Estimates, from a fitted model

# ML-estimated melting point T_m [K]; ML-estimated thermal conductivity [W/(m K)]
TlHO: 536, 1.68
Ag2KN: 910, 1.96
Cs3PrBr6 (Fm-3m): 1047, 0.501
NiPdGe: 1260, 24.0
Ho3AlO6 (Cmc2_1): 2414, 3.72
Cs1.04Rb0.96: 318, 25.2
SnCl4 (P2/c): 303, 1.18
Rb3Ca2NbGeS8: 1241, 0.75